Estimated by a model fitted to DFT

Pa-3 SrN2O6(100) on R-3c LaAlO3(01-12) by surrogate r2SCAN+rVV10 => ideal work of separation (W_sep) 1.09 J/m²
Co2MnGa(110) covered by SrSn(010) by surrogate r2SCAN+rVV10 => ideal work of separation (W_sep) 1.59 J/m²
CoCr2O4(110) covered by Ir(100) by surrogate r2SCAN+rVV10 (remark: this method failed a lab check: work of separation) => ideal work of separation (W_sep) 2.1 J/m²
RbI(110) covered by V3Sn(100) by surrogate r2SCAN+rVV10 (remark: this method failed a lab check: work of separation) => ideal work of separation (W_sep) 0.55 J/m²